compound	functional	remark	density [g/cm³]
glassy Ni68W32 (at.%)	ML-r²SCAN	a learned potential made the glass	13.48
SnO2–HfO2–WO3 glass (61 mol% SnO2, 23 mol% HfO2, 16 mol% WO3)	ML-r2SCAN+rVV10	a learned potential made the glass	7.15
Al2O3–ZrO2 glass (52.7 mol% Al2O3, 47.3 mol% ZrO2)	ML-r2SCAN+rVV10	a learned potential made the glass	4.03
Ge11Si84Se5 glass (at.%)	ML-r2SCAN+rVV10	a learned potential made the glass	3.65
GeO2–B2O3–La2O3 glass (65.8 mol% GeO2, 26.8 mol% B2O3, 7.4 mol% La2O3)	ML-r2SCAN+rVV10	a learned potential made the glass	3.64
amorphous Ta66Zr26Ba8 oxide	ML-r2SCAN+rVV10	a learned potential made the glass	7.04
Ta2O5–GeO2–B2O3 glass (40.6 mol% Ta2O5, 55.1 mol% GeO2, 4.3 mol% B2O3)	ML-r2SCAN+rVV10	a learned potential made the glass	5.93
amorphous Zr42Ir19Si39	ML-r²SCAN	a learned potential made the glass	7.92